Compound & Symmetry & Case & Method & k$_L$ (no isotope scattering) [W m⁻¹ K⁻¹] \\
\hline
PbF$_4$ & No. 14 & T/K = 300 & ML-r2SCAN+U+rVV10 & 1.95 \\